Machine-learning estimates:

Calculations on a Zn(Si) center in β-SiB₃ with ML-HSE06 hybrid DFT (remark: further charges may be stable) yield a (+/0) charge transition level above the VBM of 0.53 eV.

Calculations on a Mg(Y) center in yttrium scandium oxide YSc₃O₆ [#206] with ML-DD-RSH-CAM (remark: further charges may be stable) yield a (+/0) charge transition level above the VBM of 1.51 eV.

With ML-r2SCAN+rVV10 with HSE06 band edges, we obtain for a Beᵢ center in potassium beryllium antimonide KBeSb [#129] (remark: further charges may be stable) a (+/0) charge transition level above the VBM of 0.75 eV.

With ML-HSE06 hybrid DFT, we obtain for a C(S) center in C₃S₂ [#1] (remark: further charges may be stable) a (+/0) charge transition level above the VBM of 0.32 eV.

With ML-DD-RSH-CAM, we obtain for a Br(O) center in Cu₂NbSiO₅ [#13] (remark: further charges may be stable) a (+/0) charge transition level above the VBM of 1.50 eV.

With ML-HSE06 hybrid DFT, we obtain for Mg on O's site in PoO2 [Fm-3m] (remark: further charges may be stable) a (+/0) charge transition level above the VBM of 2.27 eV.

Calculations on a Sᵢ center in Ag₃PS₄ [#121] with ML-HSE06 hybrid DFT (remark: further charges may be stable) yield a (+/0) charge transition level above the VBM of 0.40 eV.

Calculations on a Si(Ga) center in sodium zinc gallium fluoride NaZnGaF₆ [#163] with ML-r2SCAN with HSE06 band edges (remark: further charges may be stable) yield a (+/0) charge transition level above the VBM of 6.31 eV.

With ML-r2SCAN with HSE06 band edges, we obtain for a Se(S) center in silver rhodium sulfide AgRhS₂ [#122] (remark: further charges may be stable) a (+/0) charge transition level above the VBM of 0.16 eV.

Calculations on a Znᵢ center in calcium zinc telluride Ca₃ZnTe₄ [#1] with ML-r2SCAN with HSE06 band edges (remark: further charges may be stable) yield a (+/0) charge transition level above the VBM of 1.54 eV.

With ML-HSE06 hybrid DFT, we obtain for I on Te's site in Si4Te9 [Pca21] (remark: further charges may be stable) a (+/0) charge transition level above the VBM of 1.02 eV.

With ML-DD-RSH-CAM, we obtain for Te on As's site in Sr3Si2As4 [C2/c] (remark: further charges may be stable) a (+/0) charge transition level above the VBM of 1.57 eV.

Calculations on Al on Mg's site in SrMg3TiN4 [I41/a] with ML-DD-RSH-CAM (remark: further charges may be stable) yield a (+/0) charge transition level above the VBM of 3.61 eV.

With ML-HSE06 hybrid DFT, we obtain for a F(O) center in inverse spinel Ga₂MgO₄ [#91] (remark: further charges may be stable) a (+/0) charge transition level above the VBM of 4.73 eV.

Calculations on a Hᵢ center in tin tungsten oxide Sn₃W₂O₉ [#15] with ML-DD-RSH-CAM (remark: further charges may be stable) yield a (+/0) charge transition level above the VBM of 2.06 eV.

Calculations on Se on Sb's site in ScNiSb [F-43m] with ML-HSE06 hybrid DFT (remark: further charges may be stable) yield a (+/0) charge transition level above the VBM of 0.31 eV.

With ML-DD-RSH-CAM, we obtain for a Mo(As) center in ordered GaSb₀.₇₅As₀.₂₅ [#215] (remark: further charges may be stable) a (+/0) charge transition level above the VBM of 0.01 eV.

With ML-r2SCAN+rVV10 with HSE06 band edges, we obtain for a Br(Se) center in ScCuBaTe₂Se [#63] (remark: further charges may be stable) a (+/0) charge transition level above the VBM of 0.98 eV.

With ML-r2SCAN with HSE06 band edges, we obtain for a H(S) center in C₆H₆N₄S₄ [#15] (remark: further charges may be stable) a (+/0) charge transition level above the VBM of 0.72 eV.

With ML-HSE06 hybrid DFT, we obtain for a Fe(Mg) center in magnesium beryllium tin phosphide MgBeSn₂P₄ [#82] (remark: further charges may be stable) a (+/0) charge transition level above the VBM of 0.34 eV.

Calculations on Si on B's site in AgSiBO4 [Cmcm] with ML-r2SCAN with HSE06 band edges (remark: further charges may be stable) yield a (+/0) charge transition level above the VBM of 3.69 eV.

With ML-r2SCAN+rVV10 with HSE06 band edges, we obtain for P on Ge's site in Ge4Te3Se [R3m] (remark: further charges may be stable) a (+/0) charge transition level above the VBM of 0.37 eV.

With ML-HSE06 hybrid DFT, we obtain for an Al(Zn) center in zinc titanium oxide ZnTiO₃ [#161] (remark: further charges may be stable) a (+/0) charge transition level above the VBM of 3.80 eV.

Calculations on a K(Ba) center in BaAl₂O₇B₂ [#155] with ML-HSE06 hybrid DFT (remark: further charges may be stable) yield a (+/0) charge transition level above the VBM of 0.01 eV.